Machine-learning estimates, not calculations

| Crystal | Theory | Remark | Work of separation [J m-2] |
|---|---|---|---|
| Fd-3m PrPt2(100)/Fm-3m HgPo(100) stack | ML-r2SCAN+rVV10 | - | 2 |
| Pbcn W2C(010)/P-43n Ag3PO4(110) stack | ML-r2SCAN+rVV10 | this method failed a lab check: work of separation | 2.6 |
| P63/mmc NiAs(10-10)/I4/mmm TiGa3(112) stack | ML-r2SCAN+rVV10 | - | 1.9 |
| Ce(111) on La-ended La2SiO5(010) (X1 oxyorthosilicate structure) | ML-r2SCAN+rVV10 | this method failed a lab check: a work of adhesion's change between two substrates | 1.4 |
| Cr(110)/andalusite-structured Al2SiO5(101) | ML-r2SCAN+rVV10 | this method failed a lab check: a work of adhesion's change between two substrates | 1.6 |
| F-43m BN(110)/Pm-3m CsBr(110) stack | ML-r2SCAN+rVV10 | - | 0.3 |
| Fd-3m LaPt2(111)/Pm-3m CoGa(111) stack | ML-r2SCAN+rVV10 | - | 3.1 |
| Fm-3m NiSi2(111) on I41md TaP(103) | ML-r2SCAN+rVV10 | - | 1.9 |